Approximate values: calculated results with some random noise added.

Note on monolayer YOI stacked on monolayer LaOBr (remark: this method failed a lab check: barrier for holes): ΔEv (LaOBr relative to YOI) with approximate r2SCAN+rVV10 with HSE06 band edges is -0.9 eV.
Approximate PBE0 puts the (0/2-) CTL below the CBM for the (Si_Al–Si_Al) defect complex in wurtzite aluminum nitride (P63mc) (remark: at or just beyond a band edge in HSE06) at about 0.07 eV.
The value we adopt for the approximate r2SCAN highest transition state energy for dopant hopping of diffusion of Hf-site Al via Hf vacancies in monoclinic hafnia (P21/c, 5- charge state) (remark: The guest and the vacancy have formal charges of one sign, so they may repel, and be kept together only by the definition) is about 1.80 eV.
For the (-/2-) CTL above the VBM of the (Te_As–Va_Ga) defect complex in zinc-blende gallium arsenide, approximate HSE06 yields about 0.17 eV.
Entry for N on O's site next to Y on Hf's site in HfZrO4 (Pc, an ordered alloy): approximate HSE06 association energy for N_O⁴⁺ + Y_Hf⁻ ⇌ (N_O–Y_Hf)³⁺ (> 0 is attractive) = 1.14 eV.
Approximate HSE06 puts the migration energy for two-dimensional diffusion in the (0 0 1) plane for Hf_i migration in 4H-silicon carbide (P63mc, 4+ charge state) at 1.96 eV.
Applied to the (Ge_Si–Li_i) defect complex in α-quartz silica (P3221), approximate r2SCAN gives the metastable (+/0) CTL above the VBM as about 4.0 eV.
Here the association energy for Va_O²⁻ + H_i⁻ ⇌ (Va_O–H_i)³⁻ (> 0 is attractive) for a vacancy of O next to interstitial H in HfO2 (Pca21) is given by approximate HSE06 as 0.13 eV.
Using approximate r2SCAN, we find that the three-dimensional diffusion barrier (upper limit) for Si migration by the vacancy mechanism in HfO2 (P21/c, monoclinic, on Hf's site, paired with a vacancy of Hf, charge -4) is about 4.97 eV.
The ΔEc (MnF2 relative to Ba2ZrS4) that approximate r2SCAN+rVV10 with HSE06 band edges assigns to a tetragonal MnF2 (100)/K2NiF4-type Ba2ZrS4 (001) heterostructure is 2.75 eV.
For a system consisting of the (Be_Ga–Fe_Ga) defect complex in alpha-gallium nitride, the approximate HSE06 (0/-) CTL below the CBM is about 2.24 eV.
Within approximate r2SCAN+rVV10 with HSE06 band edges, the ΔEc (Hg3S2Cl2 relative to BN) for I213 Hg3S2Cl2(100) on P63/mmc BN(0001) comes to -1.9 eV.
For a system consisting of the (Hf_Al–Li_Al) defect complex in wurtzite aluminum nitride (P63mc), the approximate r2SCAN association energy for Hf_Al⁺ + Li_Al⁰ ⇌ (Hf_Al–Li_Al)⁺ (> 0 is attractive) is 0.34 eV.
The minimum segregation energy that approximate r2SCAN assigns to Te in hcp Co at 550 K is -0.80 eV.
